Machine-learning estimates for known or invented materials (not first-principles results)

Crystal  Space group  Functional  Refractive index (RI)
Cs2CdBr4  P21/c  ML-r2SCAN and r2SCAN+rVV10  1.7
KGeSnF7  Pmna, no. 53  ML-PBE0, of the electrons alone, at long wavelengths  1.51
Mg2H5PtC10N5  P1, no. 1  ML-hybrid DFT (HSE06)  1.7
CsYS2  R-3m, no. 166  ML-hybrid DFT (HSE06)  2.1
Co3O2F4  P-1, no. 2  ML-r2SCAN+U and HSE06  2.1
Cu2VO3(PO4)  C2/m, no. 12  ML-hybrid DFT (HSE06)  1.9
HgAgGaF6  P-31c, no. 163  ML-hybrid DFT (HSE06)  1.56
Li3GeO4(OH)2  Pmmm, no. 47  ML-r2SCAN and HSE06  1.61
Li2MgSiS4  Pmn21, no. 31  ML-hybrid DFT (HSE06)  2.0
Rb2PdH6  Fm-3m  ML-DFT (r2SCAN)  1.65
LiBa4B3Sb6  Im-3m, no. 229  ML-hybrid DFT (HSE06)  3.0
jeremejevite (Al6(BO3)5F3)  -  ML-DFT (r2SCAN)  1.63
ZnPtO3  Cmcm  ML-PBE0, of the electrons alone, at long wavelengths  2.5
Cs2In4I7Br7  P-1, no. 2  ML-hybrid DFT (HSE06)  1.9
BiYS3  P21/m  ML-hybrid DFT (HSE06)  2.7
Ag2BaSiO4  I-4  ML-hybrid DFT (HSE06)  1.9
VPO5  P212121, no. 19  ML-hybrid DFT (HSE06)  2.0
Sr2LuSbO6  R-3, no. 148  ML-HSE06, of the electrons alone, at long wavelengths  1.9
xenotime TmPO4  -  ML-DFT (r2SCAN)  1.8
Ac2Be2GeO7  P-421m, no. 113  ML-hybrid DFT (HSE06)  1.9
SrLa2Si2O8  P63mc, no. 186  ML-hybrid DFT (HSE06)  1.8
Dy2O2(CN2)  P-3m1, no. 164  ML-DFT (r2SCAN)  2.0
ScAl3(BO3)4  R32, no. 155  ML-DFT (r2SCAN)  1.8
TlTaSF4  P4/nmm, no. 129  ML-r2SCANh, of the electrons alone, at long wavelengths  1.8
MnAl2ZnCr2O8  P1, no. 1  ML-hybrid DFT (HSE06)  2.0
BiTlH10  P-1  ML-hybrid DFT (HSE06)  2.0
K2PtO2  C2/c  ML-DFT (r2SCAN)  2.0
CrNbO5  Pbcm, no. 57  ML-hybrid DFT (HSE06)  2.2
BaTi2O5  Cmcm, no. 63  ML-DFT (r2SCAN)  2.2
Ba2Ta2O7  Cmcm, no. 63  ML-r2SCAN, of the electrons alone, at long wavelengths  2.1
MgAl2GeAs4  I-4, no. 82  ML-r2SCAN, of the electrons alone, at long wavelengths  3.1
KNdO2  R-3m, no. 166  ML-hybrid DFT (HSE06)  1.8